Task: estimate the ML-r2SCAN meta-GGA result for Ba2Hg4InGe3 (Cm).
Answer: shear sound velocity 1.5 km s⁻¹

Task: estimate the ML-r2SCAN meta-GGA result for Sn₆MnMo (P4/mmm).
Answer: shear sound velocity 2.4 km s⁻¹

Q: What does ML-r2SCAN meta-GGA give for Cu₂PtCo (C2/m)?
A: The shear sound velocity is 2.3 km s⁻¹.

Task: estimate the ML-r2SCAN meta-GGA result for HfGe₃Al₇ (R3̄c).
Answer: shear sound velocity 2.9 km s⁻¹